Bi₄Se₃(0001) [R3̄m] on top of germanium telluride (100) [Fm3̄m], fit 2 / ML-r²SCAN+rVV10 / interface dipole barrier: 0.05 eV
zinc aluminate (100) [Fd3̄m] on top of barium triselenide (001) [P4̄2₁m] / ML-r²SCAN+rVV10 / interface dipole barrier: 0.64 eV
lanthanum copper oxyselenide (100) [P4/nmm] on top of HZO(102̄) [P2₁] [ferroelectric hafnia (210)] / ML-r²SCAN+rVV10 / interface dipole barrier: -0.68 eV
copper dialuminide (101) [I4/mcm] on top of silver gallium sulfide (101) [I4̄2d] / ML-r²SCAN+rVV10 / interface dipole barrier: -0.14 eV
P-3m1 PtTe2(0001) on Pbcm PbO(100) / ML-r²SCAN+rVV10 / interface dipole barrier: 0.33 eV
arsenic telluride (201) [C2/m] on top of copper indium telluride (110) [I4̄2d] / ML-r²SCAN+rVV10 / interface dipole barrier: -0.28 eV
copper(I) iodide (101̄0) [P6₃mc] on top of potassium chloride (100) [Fm3̄m] / ML-r²SCAN+rVV10 / interface dipole barrier: 1.16 eV
rubidium hexachloroplatinate (110) [Fm3̄m] on top of lutetium oxide (110) [Ia3̄] / ML-r²SCAN+rVV10 / interface dipole barrier: 0.58 eV